Note: every value here is a machine-learned estimate of the named method's result; none was calculated or measured. Some random noise has been added.

For reference, the ML-predicted r²SCAN+rVV10 relaxed adhesion energy (work per area to split the interface, minimized over which surface keeps the impurity) for a layer of Sr(111) on a substrate of TaN-terminated Ta₂N(1̄21̄1) with boron at a dose of 4.9e14 cm^-2 sandwiched between them (remark: this method has passed no lab check, and failed one on pairs that react) is about 2.58 J/m2.
Estimated relaxed work of separation (impurity left on the energetically preferred surface) for an interface holding 7.5e14 atoms/cm² of chlorine between In(101) and Ta-terminated tungsten carbide-type TaN(0001) (remark: not checked against measurements) (ML-predicted r2SCAN meta-GGA): about 0.1 J/m2.
ML-predicted r2SCAN meta-GGA | the Sb(0001)/V-terminated SrVO₃(001) boundary decorated with oxygen at 9.8 atoms per nm² (remark: not checked against measurements) | work of adhesion (energy per area to part the interface into relaxed surfaces, leaving the impurity where the energy is lower) | about 1.3 J/m2
Modelling Sn(100)/LiNbO₃(112̄0) with an amount of hydrogen equivalent to 2/3 ML between film and substrate (remark: not checked against measurements) with ML-predicted r2SCAN meta-GGA, one finds that the work of separation after relaxation is about 0.1 J/m2.
ML-predicted r2SCAN meta-GGA puts the work of separation after relaxation for a film of W(110) on Mo-terminated Mo₂B(001) with 8.2e14 boron atoms per square centimetre at the interface (remark: not checked against measurements) at 5.2 J/m2.
Note that the ML-predicted r2SCAN meta-GGA interfacial work of separation for the TiAl(101)/YF₃(010) interface with 0.38 ML of nitrogen (remark: not checked against measurements) is 0.8 J/m2.
[ML-predicted r²SCAN+rVV10] The relaxed work of separation (cost per unit area of detaching the film, with the impurity on the more favourable face) for an interface holding a sheet density of 5.6e14 silicon atoms per cm² between AgMg(110) and Mg-terminated MgB₂(0001) (remark: this method has passed no lab check, and failed one on pairs that react) is 1.7 J/m2.
With ML-predicted r2SCAN meta-GGA, the work of separation (relaxed, with the impurity staying on whichever surface gives the lower energy) for Co(0001) on Y₂SiO₅(001) with boron at a coverage of 0.59 ML between them (remark: not checked against measurements) is 1.6 J/m2.
The predicted relaxed separation energy per unit area for the NiAl(110)/MgF₂(100) interface with sulfur at an areal density of 5.0 nm^-2 (remark: not checked against measurements), using ML-predicted r2SCAN meta-GGA, is 0.04 J/m2.
Our ML-predicted r²SCAN+rVV10 estimate of the relaxed interfacial work of separation for a layer of Al(111) on a substrate of B-terminated AlB₂(0001) with 8.6 atoms/nm² of carbon sandwiched between them (remark: this method has passed no lab check, and failed one on pairs that react) is 1.5 J/m2.
For Cu(111) on α-cristobalite-type SiO₂(101) with an amount of sulfur equivalent to 0.56 ML between them (remark: this method failed a lab check: a work of adhesion's change between two substrates), the relaxed separation work (lower of the values for leaving the impurity on the film or on the substrate) expected from ML-predicted r²SCAN+rVV10 is 0.28 J/m2.
